Machine-learning estimates, not calculations

{"formula": "HfO2", "sg": "Pca21", "case": "N interstitial in charge state +3, polar orthorhombic", "xc": "ML-predicted r2SCAN", "migration barrier [eV]": 0.89}
{"formula": "SiC", "sg": "F-43m", "case": "interstitial Be diffusion, 3C, charge 0", "xc": "ML-r2SCAN", "long-range migration barrier [eV]": 2.12}